Neural-network predictions (not simulated directly)

Calculations on CaSnP2 (space group I-42d) with ML-r²SCAN yield a zero-point energy of 37.0 meV/atom.
With ML-r²SCAN, we obtain for tetragonal Sr<sub>2</sub>CO<sub>4</sub> (space group I4<sub>1</sub>/acd) a zero-point energy of 82 meV/atom.
Calculations on orthorhombic Ca<sub>3</sub>Sc<sub>2</sub>N<sub>4</sub> (space group Pnna) with ML-r²SCAN yield a zero-point energy of 59.4 meV/atom.
With ML-r²SCAN+U, we obtain for monoclinic titanium(IV) sulfite (space group P2<sub>1</sub>/c) a zero-point energy of 83 meV/atom.
With ML-r²SCAN, we obtain for SrCaV2O7 (space group Pnma) a zero-point energy of 69.9 meV/atom.
Calculations on hexagonal V<sub>5</sub>Ge<sub>3</sub> (space group P6<sub>3</sub>/mcm) with ML-r²SCAN yield a zero-point energy of 40.5 meV/atom.
Calculations on monoclinic lanthanum yttrium oxide (space group P2<sub>1</sub>/m) with ML-r²SCAN yield a zero-point energy of 54.0 meV/atom.
With ML-r²SCAN, we obtain for orthorhombic CaMg<sub>3</sub>Cr<sub>4</sub>Hg<sub>8</sub>N<sub>16</sub> (space group Pmn2<sub>1</sub>) a zero-point energy of 66.0 meV/atom.
With ML-r²SCAN+rVV10, we obtain for cubic Cd<sub>3</sub>S<sub>2</sub>Cl<sub>2</sub> (space group I2<sub>1</sub>3) a zero-point energy of 28.5 meV/atom.
Calculations on tetragonal VSb<sub>2</sub>As<sub>3</sub>O<sub>15</sub> (space group P4<sub>2</sub>mc) with ML-r²SCAN+rVV10 yield a zero-point energy of 81 meV/atom.
With ML-r²SCAN+rVV10, we obtain for Zn2(OH)3Cl (space group P21) a zero-point energy of 140 meV/atom.
With ML-r²SCAN+rVV10, we obtain for rhombohedral Sr<sub>3</sub>PbTe<sub>4</sub> (space group R-3m) a zero-point energy of 16.6 meV/atom.
With ML-r²SCAN, we obtain for orthorhombic InCrZrS<sub>3</sub> (space group Cmcm) a zero-point energy of 34.7 meV/atom.
Calculations on Ba4CuPd3Se4 (space group P2/m) with ML-r²SCAN+rVV10 yield a zero-point energy of 19.7 meV/atom.
Calculations on monoclinic ScZr<sub>5</sub>C<sub>6</sub> (space group C2/m) with ML-r²SCAN yield a zero-point energy of 67.8 meV/atom.
Calculations on tetragonal Cd<sub>2</sub>OSe (space group I-42d) with ML-r²SCAN yield a zero-point energy of 34.3 meV/atom.
With ML-r²SCAN+rVV10, we obtain for cubic Sc<sub>10</sub>Te<sub>3</sub> (space group Im-3m) a zero-point energy of 28.9 meV/atom.
Calculations on orthorhombic SrZnOTe (space group Cmcm) with ML-r²SCAN yield a zero-point energy of 33.5 meV/atom.
Calculations on rhombohedral Sc<sub>6</sub>Se<sub>6</sub>S<sub>2</sub>O (space group R-3m) with ML-r²SCAN+rVV10 yield a zero-point energy of 36.9 meV/atom.
Calculations on orthorhombic Mn(SeO<sub>2</sub>)<sub>2</sub>(AsF<sub>6</sub>)<sub>2</sub> (space group Fdd2) with ML-r²SCAN+U yield a zero-point energy of 59.9 meV/atom.
With ML-r²SCAN, we obtain for SrCaSc2O5 (space group Pnma) a zero-point energy of 60.1 meV/atom.
With ML-r²SCAN+rVV10, we obtain for monoclinic C<sub>12</sub>H<sub>6</sub>CoCl<sub>2</sub>O<sub>4</sub> (space group C2/c) a zero-point energy of 177 meV/atom.
Calculations on monoclinic Cd<sub>3</sub>S<sub>2</sub>Se (space group Cc) with ML-r²SCAN+rVV10 yield a zero-point energy of 29.4 meV/atom.
With ML-r²SCAN, we obtain for orthorhombic PrGdNi<sub>2</sub>B<sub>4</sub>Rh<sub>2</sub> (space group Fmmm) a zero-point energy of 54.8 meV/atom.